Compound & Symmetry & Case & Functional & Remark & Charge-state +2 formation energy (E$_{F}$ at the VB maximum) [eV] \\
\hline
Ba$_{4}$Sb$_{2}$WO$_{11}$ & I4$_{1}$/amd & tungsten-site niobium (NbW), under the most favorable growth conditions for the defect & ML-r2SCAN with HSE06 band edges & further charges may be stable & 0.59 \\